A machine-learned model estimated all of the following values to approximate the stated functional; they are not calculations or measurements. Some random noise has been added.

The table lists the estimated HSE06 binding energy (drop in energy from two distant neutral defects to one neutral pair) for In substituting for Mo directly beside a single Al interstitial in bulk 2H-MoS2 as 1.8 eV.
Within the estimated HSE06 approximation, the attachment energy (one extra neutral interstitial joining a neutral cluster, positive if bound) for interstitial Mo attached to a vacant site bordered by one Si in substitutional positions in germanium takes the value 3.35 eV.
At the estimated r2SCAN level, the dopant segregation energy (best interface site relative to the semiconductor interior, negative if the interface is preferred) for the amorphous Sc0.9Hf0.1O1.55/Si(001) interface with interstitial Ti (remark: an idealized interface; a learned potential made the glass) is -1.48 eV.
If estimated r2SCAN is used for In substituting for Si at the boundary between SiGe(001) and a film of MnSi (remark: an idealized interface), the resulting energy of segregation (dopant at the optimal interface site minus dopant in the semiconductor) is -1.2 eV.
For a substitutional Sb atom placed at the HfGe-on-Si(001) interface (remark: an idealized interface), we find the estimated r2SCAN interface segregation energy to be about -1.0 eV.
Based on estimated r2SCAN, the segregation energy per dopant atom for the TiOs (relaxed from COD 1537945)/Si(111) heterointerface hosting P at a site normally held by Si (remark: an idealized interface) is estimated at about -1.1 eV.
Estimated r2SCAN+rVV10 puts the relaxed work of separation for Cu(111) in contact with RuO2(110) (rutile structure) across an interface containing a sheet density of 1.1e15 Cl atoms per cm² (remark: this method has passed no lab check, and failed one on pairs that react) at 0.6 J/m2.
The predicted relaxed adhesion energy (work per area to split the interface, minimized over which surface keeps the impurity) for TiN(001) in contact with rhombohedral perovskite-type LaAlO3(11-20) across an interface containing an amount of F equivalent to 1/4 ML (remark: this method failed a lab check: a work of adhesion's change between two substrates), using estimated r2SCAN+rVV10, is 1.6 J/m2.
Method: estimated HSE06; property: binding energy (neutral pair relative to its separate neutral parts, positive if bound); structure: the Hf-on-Ge substitution directly beside Cl on a host lattice site in germanium; value: 2.2 eV.
We report the estimated r2SCAN segregation energy (final minus initial energy as the dopant leaves the semiconductor interior for the best interface site) for Be on a host lattice site at the buried interface of Rh2Sb-covered Si(110) (remark: an idealized interface) as about -1.60 eV.
If estimated r2SCAN is used for N at an interstitial site placed at the ErS-on-Si(111) interface (remark: an idealized interface), the resulting segregation energy per atom (most stable interface position minus a position inside the semiconductor) is about -1.7 eV.
Method: estimated HSE06; property: neutral-pair binding energy; structure: a complex of a single Pd interstitial and one vanadium atom in place of a host Si atom at nearest-neighbour separation in silicon; value: about 1.77 eV.
Going by estimated r2SCAN, the work of separation (relaxed, with the impurity staying on whichever surface gives the lower energy) for Pd(001) deposited over 1.1e15 atoms/cm² of S on rutile-type RuO2(110) (remark: not checked against measurements) should be 0.58 J/m2.
Using estimated r2SCAN, we find that the interface segregation energy (lowest-energy interface site minus semiconductor bulk site) for an interface between VGe2 (CrSi2 type) and Si(111) containing the Mg-on-Si substitution (remark: an idealized interface) is about -2.93 eV.
For the defect in germanium made by adding an extra Ag atom between lattice sites to a vacancy decorated with one Te on adjacent substitutional sites (remark: all defects neutral), the interstitial trapping energy expected from estimated HSE06 is about 3.1 eV.
